# Approximate values from a learned model for materials that may not exist (not first-principles results)

magnesium fluorozirconate (space group P21/c) by ML-r²SCAN shifted to the HSE06 gap -> long-wavelength refractive-index anisotropy 0.0095
ordered Cs0.625K0.375Cl (space group R-3m) by ML-r²SCAN+rVV10 shifted to the HSE06 gap -> refractive-index anisotropy at 589 nm 0.0010